Surrogate-model predictions for known or invented materials (not simulated directly)

NaLi7Ga9Sn49Pt (No. 1) by ML-DFT-r2SCAN => vibrational free energy (200 K) -12.5 meV/atom
AgGa4 (No. 139) by ML-DFT-r2SCAN => vibrational free energy (200 K) -13.0 meV/atom